Predictions of a model fitted to DFT (not simulated directly)

| formula | space group | case | functional | remark | result |
|---|---|---|---|---|---|
| gallium(II) sulfide (0001) deposited on dicesium trisulfide (010) | - | - | ML-r2SCAN+rVV10 | this method failed a lab check | work of separation (WoS) 0.2 J/m^2 |
| Na<sub>2</sub>LiTlBr<sub>4</sub> | Cmcm | antisite sodium on the lithium sublattice | ML-r2SCAN+rVV10 with HSE06 band edges | further charges may be stable | E(+1/0) - E<sub>VBM</sub> 0.7 eV |
| Ba<sub>7</sub>SrAu<sub>3</sub> | P-42m | (001) face | ML-r2SCAN+rVV10 | - | vacuum work function 2.5 eV |
| Y2Cr6P3 | P-62m | (11-21) surface | ML-r²SCAN | - | surface energy per unit area 1.5 J/m^2 |
| GeS2 | Ama2 | - | ML-r²SCAN | - | ε<sub>∞</sub> 4.8 |
| As6 Ca2 Eu1 Rh6 | #139 | - | ML-r²SCAN | - | shear elastic modulus 42 GPa |
| a-Si<sub>32.5</sub>Y<sub>2.8</sub>O<sub>55.6</sub>N<sub>9.1</sub> | - | - | ML-r²SCAN | a learned potential made the glass | estimated band gap including tail states 3.9 eV |
| gallium antimonide–Al<sub>0.625</sub>Ga<sub>0.375</sub>As<sub>0.5</sub>Sb<sub>0.5</sub> heterointerface on AlSb(110) | - | - | ML-HSE06 + spin-orbit coupling | this method failed a lab check | conduction-band edge of Al<sub>0.625</sub>Ga<sub>0.375</sub>As<sub>0.5</sub>Sb<sub>0.5</sub> above that of GaSb 0.0 eV |